Approximate values: calculated results with some random noise added.

For interstitial Br at the Ge/Si₀.₂₅Ge₀.₇₅(001) interface (0.79×10¹⁴ per cm²) (remark: the alloy is an ordered stand-in), the segregation energy (from the interior of Si0.25Ge0.75) at the approximate DFT (r2SCAN) level of theory is about -0.03 eV.
We report the approximate DFT (r2SCAN) segregation energy (from the interior of In0.5Al0.5As) for substitutional Si on the Al or In site at the In₀.₅Al₀.₅As/InP(001) heterointerface (0.72×10¹⁴ per cm²) as -0.28 eV.
For the segregation energy (from the interior of GaN) of the In₀.₂₅Ga₀.₇₅N/GaN(0001) heterojunction with an interfacial O_N defect (2.85×10¹⁴ per cm²), approximate DFT (r2SCAN) yields about -0.44 eV.
Our approximate DFT (r2SCAN) estimate of the segregation energy (from the interior of Si) for interstitial sodium at the interface of germanium grown on (110)-oriented silicon (1.59×10¹⁴ per cm²) is about -0.4 eV.
Within approximate DFT (r2SCAN), the segregation energy (from the interior of In0.5Ga0.5P) for substitutional Al on the Ga or In site at the In₀.₅Ga₀.₅P/GaAs(001) heterointerface (1.56×10¹⁴ per cm²) comes to 0.08 eV.
This section concerns substitutional Ge on the Al or In site at the In₀.₅Al₀.₅As/InP(001) heterointerface (0.72×10¹⁴ per cm²), whose segregation energy (from the interior of InP) in approximate DFT (r2SCAN) is 0.0 eV.
We consider interstitial Cu at the Al₀.₂₅Ga₀.₇₅N/GaN(0001) interface (2.85×10¹⁴ per cm²), for which the approximate DFT (r2SCAN) segregation energy (from the interior of GaN) is about -0.02 eV.
Result for Cu as an interstitial at the interface of GaAs on Ge(001) (1.55×10¹⁴ per cm²) (remark: another sort of site lies lower), approximate hybrid DFT (HSE06) level, segregation energy (from the interior of GaAs): about -0.38 eV.
What does approximate hybrid DFT (HSE06) give for the segregation energy (from the interior of GaN) of the In₀.₂₅Ga₀.₇₅N/GaN(0001) heterojunction with an interfacial O_N defect (2.85×10¹⁴ per cm²)? -0.5 eV.
Within the approximate DFT (r2SCAN) approximation, the segregation energy (from the interior of In0.5Ga0.5As) for substitutional Sn on the Ga or In site at the In₀.₅Ga₀.₅As/InP(001) heterointerface (1.43×10¹⁴ per cm²) takes the value about 0.0 eV.
The approximate DFT (r2SCAN) segregation energy (from the interior of GaAs) for substitutional Sc on the Ga or In site at the In₀.₅Ga₀.₅P/GaAs(001) heterointerface (0.78×10¹⁴ per cm²) is about -0.29 eV.
The segregation energy (from the interior of Si0.5Ge0.5) for the Si₀.₅Ge₀.₅/Ge(001) heterojunction with an interfacial Ge or Si atom replaced by Ga (1.55×10¹⁴ per cm²) (remark: the alloy is an ordered stand-in), according to approximate DFT (r2SCAN), is about -0.18 eV.
